| formula | theory | remark | ΦBn [eV] |
|---|---|---|---|
| film of rutile-type RuO2(110) on GaSe(0001) (P63/mmc) | ML-r2SCAN+rVV10 with HSE06 band edges | this method failed a lab check | 1.7 |